Surrogate-model predictions

[ML-estimated HSE06] monoclinic ZrO2 (space group P21/c), Si replacing a Zr atom beside Ge at a Zr site: complex binding energy with E_F at the conduction band's bottom = -0.24 eV
[surrogate HSE06] zircon, ZrSiO4, nearest-neighbor pair of Sc at a Zr site and a Nb_Si substitution: binding energy (positive if they attract) (Fermi level at the valence band's top) = 0.07 eV
[surrogate HSE06] rock-salt MgO, P on O's site next to interstitial Cr (remark: shallow levels aren't counted): CBM-referenced depth of ε(0/-1) = 0.93 eV
[ML-estimated HSE06] diamond cubic Si, interstitial Cu next to interstitial O: pair binding energy for a Fermi level at mid-gap = 0.28 eV
[surrogate HSE06] wurtzite GaN, C interstitial as a nearest neighbour of As on the N sublattice: neutral complex dissociation energy = 0.3 eV
[surrogate r2SCAN] TiO2 (space group P42/mnm), interstitial tantalum diffusion, rutile, charge +5: migration barrier = 1.32 eV
[estimated HSE06] 4H-SiC, B at a site normally held by Si with an extra F atom between lattice sites as its nearest neighbour: binding energy (positive if they attract) (B_Si(-1) + F_i(-1) → B_Si–F_i(-2)) = -0.52 eV
[ML-predicted HSE06] α-Al2O3, Zn on Al's site next to interstitial Na: binding energy (Fermi level at mid-gap) = 0.71 eV
[estimated HSE06] CdTe (space group F-43m), Te-site F with an adjacent Te vacancy in the +1 charge state, zinc-blende: migration barrier = 1.68 eV
[estimated HSE] diamond-cubic Ge, pair made of a substitutional Sb dopant and a substitutional vanadium dopant (remark: shallow levels aren't counted): transition level (0/+2) below Ec = 0.72 eV
[estimated HSE06] zinc-blende SiGe (space group F-43m), complex of Ga replacing a Si atom and S at a Ge site, an ordered alloy: binding energy (Fermi level at the valence band's top) = 1.19 eV
[ML-predicted HSE06] wurtzite AlN, Si-on-Al substitution and a single Zn atom replacing Al on neighbouring sites: charge-neutral pair binding energy = 5.34 eV
[surrogate HSE06] C (space group Fd-3m), Mg_C-Pt_C pair: binding energy, neutral complex from neutral partners = 6.3 eV
[ML-predicted HSE06] α-quartz SiO2 (space group P3221), complex of S on the O sublattice and the O-on-Si substitution at nearest-neighbour separation: equilibrium binding energy at the valence band's top = 2.2 eV
[ML-estimated r2SCAN] GeO2 (space group P3121), interstitial Mn atoms in the 0 charge state, α-quartz: migration barrier = 0.3 eV
[estimated HSE06] hafnon, HfSiO4, Cl_O-W_Hf pair (remark: shallow levels aren't counted): -3/-4 level relative to the VBM = 6.7 eV
[estimated r2SCAN] orthorhombic Si2N2O, +1 state of Cd interstitial: energy barrier for diffusion (excluding formation) = 0.62 eV
[ML-predicted HSE06] polar orthorhombic HfO2, complex of interstitial Mn and an extra, interstitial O atom (remark: shallow levels aren't counted): ε(-1/-2) above the valence band maximum = 4.09 eV
[ML-estimated HSE06] HfZrO4 (space group Pc), Ta_Zr substitutional defect paired with the Na-on-Zr substitution at nearest-neighbour distance, an ordered alloy (remark: shallow levels aren't counted): energy of the -2/-3 transition above the valence band top = 5.21 eV
[ML-estimated HSE06] rhombohedral LaAlO3 (space group R-3c), complex of a sodium atom occupying a lanthanum site and silicon in place of one aluminum atom: energy gain upon Na_La(-2) + Si_Al(+1) → Na_La–Si_Al(-1) = 0.34 eV
[estimated HSE06] SnO (space group P4/nmm), Mn_int in the +2 charge state, tetragonal: migration barrier = 0.63 eV
[ML-HSE06] La2O3, +1 state of the Cl interstitial, hexagonal: energy barrier for diffusion (excluding formation) = 1.3 eV
[surrogate r2SCAN] β-Si3N4, 0 state of the Se interstitial: migration energy = 0.26 eV
[ML-estimated HSE06] bixbyite In2O3, Lu-on-In substitution directly beside C on the O sublattice: binding energy (positive if they attract) (C_O(+6) + Lu_In(0) → C_O–Lu_In(+6)) = -0.06 eV